Machine-learning estimates for real and hypothetical materials (not first-principles results)

Compound  Symmetry  Functional  Hole mass (in the ab plane) [m_e]
InK2FrCl6  R3  ML-r2SCAN+rVV10  18